Neural-network predictions for materials that may not exist (not calculations)

We ran an ML model of the study of adsorption in HSE06 (starting from r²SCAN's structures) on the (114) surface of Mn3CoSe4 [P-4m2] and found that its CO adsorption energy (HSE06) is -0.68 eV. When the (0001) facet of Pd7Sc2Ti12Mo8Se8S32 [No. 160] is calculated with ML-BEEF-vdW, on RPBE's structures, the adsorption energy ΔE_ads of OOH calculated with the BEEF-vdW functional is 4.21 eV. We ran ML-r2SCAN on the (211) facet of gadolinium indium oxide (Gd3InO) [No. 221] and found that its N adsorption energy (r2SCAN) is -2.61 eV. When the (001) facet of uranium lutetium sulfide (U3Lu5S) [No. 12] is calculated with ML-RPBE, the H adsorption energy (RPBE) is -0.77 eV. When the (2-1-16) facet of Ni3TeO6-type Mn2ScSbO6 is calculated with ML-RPBE, the CO adsorption energy (RPBE) is -0.43 eV. We ran ML-r2SCAN on the (010) facet of scandium hafnium nitride (ScHf3N4) [No. 65] and found that its H adsorption energy (r2SCAN) is -0.63 eV. When the (131) facet of Cu-Zn compound CuZn5 [No. 65] is calculated with an ML model of the study of adsorption in HSE06 (starting from r²SCAN's structures), the OH adsorption energy (HSE06) is 0.16 eV. We ran ML-RPBE on the (01-1) facet of lutetium nitride (Lu2N) [No. 2] and found that its C adsorption energy (RPBE) is 1.09 eV.